Q: What does ML-r²SCAN give for monoclinic Pb7Ga14Tb3C2 [Pm]?
A: The enthalpy of formation is -0.19 eV atom⁻¹.

Task: estimate the ML-r²SCAN result for tetragonal Zn3PtCa2Ge4 [P-4m2].
Answer: enthalpy of formation -0.45 eV atom⁻¹

Task: estimate the ML-r²SCAN result for orthorhombic InFeCa [Cmmm].
Answer: enthalpy of formation -0.14 eV atom⁻¹

Q: What does ML-r²SCAN give for Nd4MgRh [F-43m]?
A: The enthalpy of formation is -0.36 eV atom⁻¹.